Properties predicted by machine learning for known or invented materials:

* amorphous Al0.6Ge0.4O1.7 on 4H-SiC: ML-r2SCAN with hybrid band edges (remark: a learned potential made the glass; this method failed a lab check) CBO (Al$_{0.6}$Ge$_{0.4}$O$_{1.7}$ − 4H-SiC) 0.4 eV
* Al0.5Ga0.5As0.5Sb0.5/Hg0.0625Cd0.9375S0.25Se0.75 on GaAs(001): ML-HSE06 with spin–orbit coupling (remark: this method failed a lab check) CBO (Hg$_{0.0625}$Cd$_{0.9375}$S$_{0.25}$Se$_{0.75}$ − Al$_{0.5}$Ga$_{0.5}$As$_{0.5}$Sb$_{0.5}$) -1.0 eV
* Li in the Cu matrix (T = 750 K): ML-r2SCAN segregation free energy at grain boundaries (ΔF$_{seg}$) -0.2 eV
* GaMg$_2$LiSe$_4$ (#31): ML-HSE06+D3 estimated bandgap 3.5 eV